Surrogate-model predictions

With ML-predicted r²SCAN+rVV10, we obtain for P-4m2 AlInAs2(112) [zincblende (110)] on Fd-3m MgAl2O4(100) a work per unit area to separate the interface into two free surfaces of 1.9 J m-2. Calculations on zircon-structured YPO₄(100) with a Pt₃Sn(111) overlayer with ML-predicted r²SCAN+rVV10 (remark: this method failed a lab check: a work of adhesion's change between two substrates) yield a reversible work per unit area to separate the interface into two free surfaces of 0.7 J m-2. Calculations on a SrTiO₃(100)/ScAuSn(110) junction with ML-predicted r²SCAN+rVV10 yield a work per unit area to separate the interface into two free surfaces of 1.6 J m-2. Calculations on a Pd₁₃Te₃(100)/ScSe(100) junction with ML-predicted r²SCAN+rVV10 yield a work per unit area to separate the interface into two free surfaces of 2.3 J m-2. With ML-predicted r²SCAN+rVV10, we obtain for a Zr₂InN(0001)/Ca(100) junction a work per unit area to separate the interface into two free surfaces of 1.8 J m-2. Calculations on a Li(110)/SrS(100) junction with ML-predicted r²SCAN+rVV10 (remark: this method failed a lab check: work of separation) yield a work per unit area to separate the interface into two free surfaces of 0.5 J m-2. Calculations on a Co₂FeSi(100)/Au(111) junction with ML-predicted r²SCAN+rVV10 yield a work per unit area to separate the interface into two free surfaces of 2.8 J m-2. With ML-predicted r²SCAN+rVV10, we obtain for an YPd₃(111)/PdHg(101) junction a work per unit area to separate the interface into two free surfaces of 2.9 J m-2.